Y2GaRu3(10-14) surface (space group R-3m); ML-r²SCAN; E_surf 1.75 J m-2
HoCrIO6(10-12) surface (space group P-31c); ML-r2SCAN+U+rVV10 (remark: 4f levels left out); ionization potential 5.57 eV
La3YSi4O13 (space group P-1); ML-HSE; high-frequency dielectric constant 3.30
amorphous As73Ta22Ti5 oxide; ML-r²SCAN (remark: a learned potential made the glass); estimated E_g including tail states 3.30 eV
amorphous Sb43Se28Te29; ML-r2SCAN+rVV10 (remark: a learned potential made the glass); density 5.60 g cm⁻³
In0.0625Ga0.9375N/In0.25Ga0.75N heterojunction (substrate: Al0.5625Ga0.4375N(0001)); ML-HSE06 + spin-orbit coupling (remark: this method failed a lab check); conduction band lineup (In0.25Ga0.75N measured from In0.0625Ga0.9375N) -0.52 eV
BaPbRuO5 (space group P-1); ML-r²SCAN; heat of formation -1.71 eV per atom
LiVW7O16 (space group P-31c); ML-r²SCAN; conduction-band effective mass 12.3 m₀